Approximate values: calculated results with some random noise added.

The predicted migration barrier Em in the [0 0 1] direction for Co hopping between interstitial positions in corundum aluminium oxide (q=+3) (remark: At the highest saddle the closed shell isn't the lowest electronic state; If the spin changes on the way, to 4 unpaired electrons, the barrier in r2SCAN in the smaller cell could be as low as 4.15 eV; If the spin changes on the way, to 2 unpaired electrons, the barrier in r2SCAN could be as low as 3.87 eV; If the spin changes on the way, to 2 unpaired electrons, the barrier in HSE06 could be as low as 3.60 eV), using approximate HSE06, is about 4.8 eV.
If approximate r²SCAN+rVV10 with HSE06 band edges is used for P63mc CuI(10-10) on I4/m Ga2Te5(100), the resulting conduction-band edge of the film above that of the substrate is 1.0 eV.
Approximate HSE06 predicts the Em (3D) for Br hopping between interstitial positions in aluminium arsenide (AlAs) (q=-1) to be 0.50 eV.
For Ga hopping between interstitial positions in β-trisilicon tetranitride (q=+1), approximate r²SCAN gives the migration barrier Em in the [0 0 1] direction as about 0.32 eV.
Property: upper limit of the migration energy for three-dimensional diffusion; system: diffusion of N-site P via N vacancies in aluminium nitride (AlN) (q=+1); approximate r²SCAN value: about 5.0 eV.
Property: valence-band edge of the first layer above that of the second layer; system: Ge0.90625Sn0.09375/GaAs0.4375P0.4375Sb0.125 on GaAs(110); approximate HSE06 with spin–orbit coupling value: 0.70 eV.
For the complex formed by a Ga vacancy defect and a Sb vacancy defect in gallium(III) antimonide (GaSb), the metastable acceptor level (0/-) below Ec at the approximate HSE06 level of theory is 0.21 eV.
The E(Ge site, 1st atomic layer of Si0.5Ge0.5) − E(main interface site) for the Si0.5Ge0.5/Si(110) heterostructure with an interfacial Ge or Si atom replaced by Mg (2D concentration of 1.19×10¹⁴ atoms per cm²) (remark: another sort of site lies lower; the alloy is an ordered stand-in), according to approximate r²SCAN, is about 0.1 eV.
Approximate HSE06 double donor level (2+/+) above Ev for the complex formed by Mn incorporated on the Ga sublattice and Sc incorporated on the Ga sublattice in gallium(III) nitride (GaN): 0.35 eV.
Property: ΔE (substituting for Si in Si atomic layer 3, relative to the main interface site); system: Mg replacing Ge or Si at the interface between Ge and the Si(110) substrate (2D concentration of 1.59×10¹⁴ atoms per cm²); approximate r²SCAN value: about 0.88 eV.
If approximate PBE0 is used for La on Hf's site next to Si on Hf's site in HfZrO4 (Pc, an ordered alloy) (remark: La_Hf–Si_Hf(-1) can rearrange into a lower defect; some electrons of La_Hf–Si_Hf(-3) may be the host's own), the resulting transition level (-/3-) above Ev is 5.31 eV.
Note on β-Al0.5In0.25Ga1.25O3/β-Al0.5Ga1.5O3 on β-Al0.5In0.25Ga1.25O3(001) (remark: this method failed a lab check: barrier for holes): valence-band edge of the first layer above that of the second layer with approximate dielectric-dependent hybrid with spin–orbit coupling is about 0.3 eV.
When a Σ = 5 (210) coincidence-site-lattice boundary in Cu with C occupying interstitial void 3 in a 2-fold cell is treated with approximate r²SCAN (Ansatz, on a learned potential's structure, coarse mesh), the grain boundary segregation energy per defect is about -0.97 eV.
When C on O's site next to Hf on Si's site in alpha-quartz SiO2 (P3221) (remark: C_O–Hf_Si(+3) has rearranged away from the named sites; C_O–Hf_Si(+3) may not be converged; C_O–Hf_Si(+2) may not be converged; the host may rearrange around C_O–Hf_Si(+2); the host may rearrange around C_O–Hf_Si(+3)) is treated with approximate PBE0, the triple donor level (3+/2+) above Ev is about 1.28 eV.
If approximate r²SCAN is used for the complex formed by S incorporated on the O sublattice and a Si vacancy defect in α-quartz silicon dioxide, the resulting metastable double acceptor level (-/2-) above Ev is about 4.72 eV.
